Crystal; Symmetry; Theory; S-wave velocity VS [km/s]
intermetallic WFe2Co; P4/mmm; ML-r²SCAN; 2.82
yttrium tin silicide Y4Sn3Si; I-43m; ML-r²SCAN; 2.60
Tl3AsS3; P-43m; ML-r2SCAN+rVV10; 1.077
TiNbCo6Pt6O25; P4/nmm; ML-r2SCAN+U; 3.36
intermetallic Y2VCo3; R-3m; ML-r²SCAN; 2.58
Mn6FeMoIr6; C2/m; ML-r²SCAN; 2.86
intermetallic Zr2CrPt9; P4/mmm; ML-r²SCAN; 2.39
YPS4; P-1; ML-r2SCAN+rVV10; 2.05
intermetallic Ta5Co3; P3m1; ML-r²SCAN; 2.38
Rb2CO3; C2/m; ML-r2SCAN+rVV10; 1.83
Ta21Al8V3; Cm; ML-r²SCAN; 2.47
Sr2PdZn2; Amm2; ML-r²SCAN; 1.75
Ba3Sn2PdO9; C2/m; ML-r2SCAN+U; 3.52
strontium titanium oxide Sr3Ti2O6; Immm; ML-r2SCAN+U; 3.83
Ca2TiO6Te; R3; ML-r²SCAN; 2.65
TaNb2In; P4/mmm; ML-r²SCAN; 2.66